W2GaZn4Mg2O12 (P2/c, no. 13), vacancy-mediated zinc self-diffusion, ion charge: 3, path: the easiest by ML-r2SCAN+U on a learned potential's paths => migration barrier 1.0 eV
(10-1) AgSbSN2F6 surface (P21/c, no. 14), from the bulk band edges by ML-HSE06 => ionization energy 8.5 eV
AgZn2Sc3 (P4/mmm, no. 123) by ML-r2SCAN => plasma frequency 4.2 eV
amorphous Si-B-Ti-O-N (cation ratio Si:B:Ti = 82:10:8, N/(N+O) = 0.37) by ML-r2SCAN with HSE06's shift (remark: a learned potential made the glass; this method failed a lab check) => predicted Tauc gap 3.8 eV
V2Ga4Cu5Sn (P-4m2) by ML-r2SCAN => plasma frequency 2.8 eV
Al23KSe34 (Amm2, no. 38) by ML-HSE06 => predicted band gap 2.5 eV
NbZr2Te6 (C2/m, no. 12) by ML-r2SCAN+rVV10 => formation energy -0.8 eV per atom
P-3m1 SiTe2(0001) on P-4m2 InGaAs2(100) [zincblende (110)] by ML-r2SCAN+rVV10 with HSE06 band edges (remark: this method failed a lab check) => electron barrier 0.3 eV
FrIO3 (R3m) by ML-HSE06 (remark: without LO-TO splitting) => highest zone-center phonon 766 cm⁻¹
(310) Cs3BF6 surface (Cmc21, no. 36) by ML-r2SCAN => ionization energy 6.0 eV
Zn5HgSe3O3 (Pmm2, no. 25) by ML-r2SCAN => formation energy -1.0 eV per atom
a-SiO2–Ta3V interface by ML-r2SCAN (remark: a learned potential made the glass) => unrelaxed work of separation 2.5 J/m²
Cl solute in Co at 900 K by ML-r2SCAN => free energy of segregation to grain boundaries -1.2 eV
Fe3Ba2O8 (P-62c, no. 190), temp. 300 K by ML-r2SCAN+U => isotopically pure lattice thermal conductivity 4 W/(m K)
amorphous TaSiLaAlOx (Ta:Si:La:Al = 43:38:14:5) by ML-r2SCAN with HSE06's shift (remark: a learned potential made the glass; this method failed a lab check) => predicted Tauc gap 5.1 eV
a-Y0.6Mg0.4O0.79N0.34/GaN interface by ML-r2SCAN with hybrid band edges (remark: a learned potential made the glass; this method failed a lab check) => electron barrier 0.7 eV